{"formula": "bilayer SiCoSe4", "xc": "ML-r²SCAN+rVV10", "remark": "this method failed a lab check", "work of separation W_sep [J/m^2]": 0.376}
{"formula": "bilayer ReO3F", "xc": "ML-r²SCAN+rVV10", "remark": "this method failed a lab check", "work of separation W_sep [J/m^2]": 0.289}
{"formula": "bilayer Mg2Al2Te5", "xc": "ML-r²SCAN+rVV10", "remark": "this method failed a lab check", "work of separation W_sep [J/m^2]": 0.227}
{"formula": "bilayer Ti2PSe2", "xc": "ML-r²SCAN+rVV10", "remark": "this method failed a lab check", "work of separation W_sep [J/m^2]": 0.374}
{"formula": "bilayer LiNbBr6", "xc": "ML-r²SCAN+rVV10", "remark": "this method failed a lab check", "work of separation W_sep [J/m^2]": 0.224}
{"formula": "bilayer CuI(OH)", "xc": "ML-r²SCAN+rVV10", "remark": "this method failed a lab check", "work of separation W_sep [J/m^2]": 0.347}
{"formula": "bilayer LuOI", "xc": "ML-r²SCAN+rVV10", "remark": "this method failed a lab check", "work of separation W_sep [J/m^2]": 0.265}
{"formula": "bilayer IrNi2Te2", "xc": "ML-r²SCAN+rVV10", "remark": "this method failed a lab check", "work of separation W_sep [J/m^2]": 0.489}
{"formula": "bilayer RhS", "xc": "ML-r²SCAN+rVV10", "remark": "this method failed a lab check", "work of separation W_sep [J/m^2]": 0.521}
{"formula": "bilayer Zr2GeAsSe2", "xc": "ML-r²SCAN+rVV10", "remark": "this method failed a lab check", "work of separation W_sep [J/m^2]": 0.425}
{"formula": "bilayer I2O3", "xc": "ML-r²SCAN+rVV10", "remark": "this method failed a lab check", "work of separation W_sep [J/m^2]": 0.482}
{"formula": "bilayer TaTe2", "xc": "ML-r²SCAN+rVV10", "remark": "this method failed a lab check", "work of separation W_sep [J/m^2]": 0.413}
{"formula": "bilayer LaTeCl", "xc": "ML-r²SCAN+rVV10", "remark": "this method failed a lab check", "work of separation W_sep [J/m^2]": 0.294}
{"formula": "bilayer CuTe", "xc": "ML-r²SCAN+rVV10", "remark": "this method failed a lab check", "work of separation W_sep [J/m^2]": 0.344}
{"formula": "bilayer TaFe2Te2", "xc": "ML-r²SCAN+rVV10", "remark": "this method failed a lab check", "work of separation W_sep [J/m^2]": 0.370}
{"formula": "bilayer GeO", "xc": "ML-r²SCAN+rVV10", "remark": "this method failed a lab check", "work of separation W_sep [J/m^2]": 0.439}